Surrogate-model predictions

crystal, symmetry, case, functional, result
sphalerite ZnSe, -, O(Se)-C(Zn) complex, ML-estimated HSE06, binding energy E_b (isolated defects minus complex) for (C(Zn)-O(Se))× formed from C(Zn)× + O(Se)× 0.96 eV
tetragonal SrTiO3, I4/mcm, Y on Ti's site next to interstitial C, ML-HSE06, binding energy E_b (isolated defects minus complex) for (Y(Ti)-Cᵢ)′ formed from Y(Ti)′ + Cᵢ× 0.14 eV
zircon-type ZrSiO₄, -, Sb(Zr)-Al(Zr) complex, ML-estimated HSE06, binding energy E_b (isolated defects minus complex) for (Al(Zr)-Sb(Zr))•• formed from Al(Zr)• + Sb(Zr)• -0.2 eV
o-HfO₂, Pca2₁, Kᵢ-Ni(Hf) complex, ML-HSE06, binding energy E_b (isolated defects minus complex) for neutral pair from neutral constituents 5.04 eV
HfZrO4, Pc, "Cd on Hf's site next to N on O's site, an ordered alloy", ML-HSE06, binding energy E_b (isolated defects minus complex) for neutral pair from neutral constituents 2.99 eV
4H-SiC, P6₃mc, Cᵢ-Sb(Si) complex, surrogate HSE06, binding energy E_b (isolated defects minus complex) for (Sb(Si)-Cᵢ)× formed from Sb(Si)• + Cᵢ′ 0.48 eV
diamond-cubic Ge, -, Ti(Ge)-O(Ge) complex, ML-estimated HSE06, binding energy E_b (isolated defects minus complex) for (O(Ge)-Ti(Ge))•• formed from O(Ge)•• + Ti(Ge)× 0.89 eV
alpha-quartz SiO₂, P3₂21, Na(Si)-F(O) complex, estimated HSE06, binding energy E_b (isolated defects minus complex) for E_F at the VBM 1.26 eV
2H-MoS₂, -, Ge(Mo)-C(S) complex, ML-estimated HSE06, binding energy E_b (isolated defects minus complex) for E_F at the CBM -0.36 eV
2H-WSe₂, -, Sn(W)-Nb(W) complex, surrogate HSE06, binding energy E_b (isolated defects minus complex) for (Nb(W)-Sn(W))′′′ formed from Nb(W)′ + Sn(W)′′ -0.93 eV
C, Fd-3m, Kᵢ-As(C) complex, ML-estimated HSE06, binding energy E_b (isolated defects minus complex) for (As(C)-Kᵢ)× formed from As(C)× + Kᵢ• + e⁻ 1.38 eV
HfSiO4, I41/amd, As on Hf's site next to As on O's site, estimated HSE06, binding energy E_b (isolated defects minus complex) for (As(Hf)-As(O))••• formed from As(Hf)• + As(O)•• 1.05 eV
diamond cubic Si, -, Liᵢ-S(Si) complex, ML-HSE06, binding energy E_b (isolated defects minus complex) for (S(Si)-Liᵢ)• formed from S(Si)× + Liᵢ• 0.69 eV
wurtzite GaN, -, P(Ga)-Li(Ga) complex, estimated HSE06, binding energy E_b (isolated defects minus complex) for neutral pair from neutral constituents 6.39 eV
beta-Ga₂O₃, -, Gaᵢ-Coᵢ complex, surrogate HSE06, binding energy E_b (isolated defects minus complex) for neutral pair from neutral constituents 0.18 eV
zinc-blende AlAs, F-43m, C on As's site next to P on As's site, ML-HSE06, binding energy E_b (isolated defects minus complex) for (C(As)-P(As))′ formed from C(As)′ + P(As)× -0.01 eV
rutile (TiO₂), -, Clᵢ-Al(Ti) complex, estimated HSE06, binding energy E_b (isolated defects minus complex) for neutral pair from neutral constituents 2.11 eV
cubic Y₂O₃, -, Zn(Y)-Ge(Y) complex, ML-predicted HSE06, binding energy E_b (isolated defects minus complex) for (Ge(Y)-Zn(Y))′′ formed from Ge(Y)′ + Zn(Y)′ 0.18 eV
ZnTe, F-43m, Be on Zn's site next to In on Zn's site, surrogate HSE06, binding energy E_b (isolated defects minus complex) for E_F at midgap 0.1 eV
alpha-Al₂O₃, -, V(O)-Fe(Al) complex, ML-HSE06, binding energy E_b (isolated defects minus complex) for (Fe(Al)-V(O))′′ formed from Fe(Al)′′ + V(O)× 1.64 eV
w-AlN, -, Sr(Al)-Ag(Al) complex, ML-estimated HSE06, binding energy E_b (isolated defects minus complex) for neutral pair from neutral constituents 0.73 eV
sinoite (Si₂N₂O), -, W(Si)-As(N) complex, ML-predicted HSE06, binding energy E_b (isolated defects minus complex) for (As(N)-W(Si))′ formed from As(N)× + W(Si)′ 1.04 eV
CuAu-I ordered InGaAs2, P-4m2, "Al on In's site next to Te on As's site, an ordered alloy", ML-HSE06, binding energy E_b (isolated defects minus complex) for neutral pair from neutral constituents -0.04 eV
zinc-blende GaAs, F-43m, Ti on Ga's site next to interstitial Be, ML-predicted HSE06, binding energy E_b (isolated defects minus complex) for neutral pair from neutral constituents 0.43 eV